# Learned estimates of DFT results for materials that may not exist (not calculations)

Q: What does ML-DFT-r2SCAN give for amorphous hafnium oxide covered by CoIn (remark: a learned potential made the glass; this method failed a lab check)?
A: The effective work function (EWF) is 4.01 eV.

Task: estimate the ML-r2SCAN+rVV10 result for a (0001)-oriented Pd<sub>2</sub>Sb<sub>3</sub> surface in P-3m1, #164.
Answer: work function 4.67 eV

Q: What does ML-r2SCAN+U+rVV10 give for MgV4CdF24 in R-3?
A: The predicted E<sub>g</sub> is 3.50 eV.

Task: estimate the ML-DFT-r2SCAN result for V3Zn3In2Pd4 in Fm-3m.
Answer: incompressibility 129 GPa

Task: estimate the ML-r2SCAN+rVV10 result for Rb2AcBiS4 in P2/m, monoclinic.
Answer: effective mass of a hole (m*<sub>h</sub>) 1.31 mₑ

Q: What does ML-DD-r2SCANH with spin-orbit coupling give for Sr<sub>6</sub>Se<sub>5</sub>S in P-31m, #162?
A: The predicted E<sub>g</sub> is 3.81 eV.

Task: estimate the ML-DFT-r2SCAN result for SrIn<sub>3</sub>Ni<sub>4</sub>Au<sub>10</sub> in P1, #1.
Answer: predicted E<sub>g</sub> 0.00 eV

Q: What does an ML model of a dielectric-dependent hybrid with spin–orbit coupling give for PbTiO3/LaAl0.5Y0.5O3 on SrTiO3(001) (remark: this method failed a lab check)?
A: The conduction band offset E<sub>c</sub>(LaAl<sub>0.5</sub>Y<sub>0.5</sub>O<sub>3</sub>) − E<sub>c</sub>(PbTiO<sub>3</sub>) is 3.20 eV.